These calculated values have been blurred a little, so none is exact.

The value we adopt for the approximate r2SCAN segregation energy relative to bulk silicon of substitutional Bi on the Si site at the GaP/Si(001) interface (1.69×10¹⁴ cm⁻²) is about 0.01 eV.
The approximate HSE06 segregation energy E_seg from the GaN interior for the In-for-Al or In-for-Ga substitution at the heterointerface of Al₀.₂₅Ga₀.₇₅N on (0001)-oriented GaN (2.85×10¹⁴ cm⁻²) is about -0.17 eV.
For the fluorine interstitial defect at the interface formed by Si₀.₇₅Ge₀.₂₅ on the (001) face of silicon (0.84×10¹⁴ cm⁻²) (remark: the alloy is an ordered stand-in), we find the approximate r2SCAN segregation energy relative to bulk silicon to be about -0.07 eV.
Entry for Cu as an interstitial at the interface of In0.25Ga0.75N on GaN(0001) (0.95×10¹⁴ per cm²): approximate r2SCAN segregation energy E_seg from the In₀.₂₅Ga₀.₇₅N interior = -0.03 eV.
Within approximate r2SCAN, the segregation energy E_seg from the Si₀.₇₅Ge₀.₂₅ interior for interstitial Cl at the Si/Si₀.₇₅Ge₀.₂₅(001) interface (1.66×10¹⁴ cm⁻²) (remark: the alloy is an ordered stand-in) comes to 0.0 eV.
Property: segregation energy E_seg from the In₀.₅Ga₀.₅As interior; system: the N-for-As or N-for-P substitution at the heterointerface of In₀.₅Ga₀.₅As on (001)-oriented InP (1.43×10¹⁴ cm⁻²); approximate r2SCAN value: about -0.05 eV.
Note that the approximate r2SCAN segregation energy E_seg from the InP interior for In₀.₅Ga₀.₅As on InP(001) with F incorporated interstitially at the interface (1.43×10¹⁴ cm⁻²) is about -0.2 eV.
Within the approximate r2SCAN approximation, the segregation energy relative to bulk silicon for B_Ge or B_Si at the Si₀.₅Ge₀.₅/Si(110) interface (1.19×10¹⁴ cm⁻²) (remark: the alloy is an ordered stand-in) takes the value about -0.2 eV.
The approximate HSE06 segregation energy E_seg from the In₀.₅Ga₀.₅As interior for N in place of As at the interface of In0.5Al0.5As on In0.5Ga0.5As(001) (1.44×10¹⁴ per cm²) is -0.68 eV.
For Zn replacing Ge or Si at the interface between Ge and the Si(001) substrate (1.69×10¹⁴ cm⁻²), approximate HSE06 gives the segregation energy relative to bulk germanium as about 0.07 eV.
